Estimated by a model fitted to DFT

film of Lu2SiO5(10-1) on KCl(100)
functional: estimated r2SCAN+rVV10
work of separation W_sep: 0.7 J m-2

I4/mmm MoSi2(110) on Pbam Ru5Si3(110)
functional: estimated r2SCAN+rVV10
work of separation W_sep: 4.7 J m-2

film of Pd(110) on LiBr(100)
functional: estimated r2SCAN+rVV10
remark: this method failed a lab check: work of separation
work of separation W_sep: 0.9 J m-2

I41/amd Sn(100) on Pnma PdSi(101)
functional: estimated r2SCAN+rVV10
work of separation W_sep: 1.6 J m-2

film of ZrW2(111) on InSb(111)A
functional: estimated r2SCAN+rVV10
remark: this method failed a lab check: work of separation
work of separation W_sep: 3.2 J m-2

Cmcm YSi(111) on R-3m SrZrN2(10-14)
functional: estimated r2SCAN+rVV10
remark: this method failed a lab check: work of separation
work of separation W_sep: 1.1 J m-2

film of Pt5Se4(001) on Li2S(110)
functional: estimated r2SCAN+rVV10
remark: this method failed a lab check: work of separation
work of separation W_sep: 0.7 J m-2

film of HfTe2(0001) on Bi(01-12)
functional: estimated r2SCAN+rVV10
work of separation W_sep: 0.3 J m-2

film of Bi4Ge3O12(110) on Bi12SiO20(110)
functional: estimated r2SCAN+rVV10
work of separation W_sep: 1.1 J m-2

film of Mo(100) on SrPd5(0001)
functional: estimated r2SCAN+rVV10
work of separation W_sep: 4.4 J m-2

C2/m TiO(001) on Pnma Ni2Si(100)
functional: estimated r2SCAN+rVV10
work of separation W_sep: 2.7 J m-2

film of FeNi(001) on cubic GaN(110)
functional: estimated r2SCAN+rVV10
remark: this method failed a lab check: work of separation
work of separation W_sep: 2.8 J m-2

film of Cu6Sn5(100) on NbFeSb(110)
functional: estimated r2SCAN+rVV10
remark: this method failed a lab check: work of separation
work of separation W_sep: 2.3 J m-2

film of ScB2(10-11) on Na2HgO2(110)
functional: estimated r2SCAN+rVV10
remark: this method failed a lab check: work of separation
work of separation W_sep: 3.6 J m-2

film of YNiSb(110) on Ga2Te5(101)
functional: estimated r2SCAN+rVV10
work of separation W_sep: 1.4 J m-2

film of Cu2CdGeSe4(001) on BiOCl(001)
functional: estimated r2SCAN+rVV10
work of separation W_sep: 0.4 J m-2